Calculated results with some random noise added

formula & space group & system & functional & remark & result \\
\hline
β-Ga2O3 & C2/m & Fe on Ga's site next to Zn on Ga's site & approximate HSE06 hybrid DFT & - & binding energy (> 0 is attractive) for Fermi level at the host's own trapped hole's level 0.06 eV \\
o-HfO2 & Pca2_1, no. 29 & La-Y pair (La_Hf–Y_Hf) & approximate HSE06 hybrid DFT & the host may rearrange around La_Hf–Y_Hf(+2); the host may rearrange around La_Hf–Y_Hf(+1) & (2+/+) thermodynamic transition level above the valence band edge 0.6 eV \\